Approximate values from a learned model (not first-principles results)

| crystal | symmetry | functional | result |
|---|---|---|---|
| NbNi2B2 | Pmmn, orthorhombic | ML-r2SCAN | Drude plasma energy ħΩ_p 3.90 eV |
| La6Zn3Sn4Rh | Pmma, orthorhombic | ML-r2SCAN | Drude plasma energy ħΩ_p 1.89 eV |
| TbHfNi2Pd4 | C2/m, monoclinic | ML-r2SCAN | Drude plasma energy ħΩ_p 3.61 eV |
| Y2Mn3Zn | P63/mmc, hexagonal | ML-r2SCAN | Drude plasma energy ħΩ_p 1.99 eV |
| Ba6Bi3O | Cmc21 | ML-r2SCAN+rVV10 | Drude plasma energy ħΩ_p 0.96 eV |
| Ca3Sn | P63/mmc, hexagonal | ML-r2SCAN, from the Fermi surface | ⟨ωp⟩ 1.90 eV |
| Mg14CdSn | P-6m2, hexagonal | ML-r2SCAN | Drude plasma energy ħΩ_p 5.36 eV |
| Pd2PtSi2 | Cmc21, orthorhombic | ML-r2SCAN | Drude plasma energy ħΩ_p 4.11 eV |